ML estimates for materials that may not exist (not calculations).

At the ML-r2SCAN+rVV10 with HSE06 band edges level, the Rh (110)–monolayer InSe interface (remark: this method failed a lab check) shows an E_c − E_F at the interface of 0.7 eV.

According to ML-r2SCAN+rVV10, the Mo (100)–monolayer SnSe2 interface has an unrelaxed W_sep of 6.5 J m-2.

At the ML-HSE06 level, Sr(Y) in Y2Si2O7 (space group P21/c, No. 14) (remark: further charges may be stable) shows a (0/−1) acceptor level above the valence band of 0.8 eV.

At the ML-r2SCAN+rVV10 level, a stack of two FeCl2 monolayers (remark: this method failed a lab check) shows a work of separation of 0.21 J m-2.

According to ML-r2SCAN, Hf6AsBi3S2 (space group C2/m) has a Drude plasma frequency of 2.8 eV.

According to ML-r2SCAN with HSE06 band edges, interstitial O in Al6AsPO6 (space group R-3m) (remark: further charges may be stable) has a (+1/0) donor level above the valence band of 0.6 eV.

According to ML-HSE06, Be(Li) in Li2BeSnS4 (space group I-42m, No. 121) (remark: further charges may be stable) has a (+1/0) donor level above the valence band of 2.7 eV.

According to ML-r2SCAN, from the Fermi surface, Sr4AgIn3 (space group R-3m, No. 166) has a mean free-carrier plasma frequency ω_pl of 4.4 eV.

According to ML-r2SCAN with hybrid band edges, the interface between a-Sn0.8Lu0.2O1.9 and Si (remark: a learned potential made the glass; this method failed a lab check) has a CBO (Sn0.8Lu0.2O1.9 relative to Si) of -1.0 eV.

At the ML model of the study of a defect (r2SCAN, against HSE06's band edges) level, Ga vacancy in Ga7ScAs8 (space group P321) (remark: further charges may be stable) shows a defect formation energy at mid-gap under the most favorable growth conditions of 1.8 eV.

According to ML-r2SCAN, LiGaGeO4 (space group I-4, No. 82) has a direction-averaged phonon thermal conductivity of the isotopically pure crystal at 300 K from the Boltzmann transport equation with r2SCAN of 16 W m-1 K-1.

According to ML-r2SCAN+rVV10, the WSi2 (110)–monolayer ZrS3 interface has an unrelaxed W_sep of 1.8 J m-2.